# Properties predicted by machine learning (not simulated directly)

With ML-DFT-HSE06, we obtain for C on O's site in CuAlO2 (P63/mmc) (remark: further charges may be stable) a trap level Et − Ev (0/-) of 1.75 eV.
Calculations on amorphous Te55Hf31Sc14 oxide with ML-r2SCAN+rVV10 (remark: a learned potential made the glass) yield a mass density ρm of 6.23 g/cc.
Calculations on the hafnium tungsten oxide Hf5W3O19 (P-1, no. 2) with ML-DFT-r2SCAN yield an isotropic average of the lattice thermal conductivity tensor at 300 K without isotopic disorder (phonon Boltzmann equation, r2SCAN meta-GGA) of 4.2 W/(m K).
With ML-DFT-r2SCAN, we obtain for La4In4Cu3Ag4Ge4Ru (P-4m2) an E_form of -0.44 eV per atom.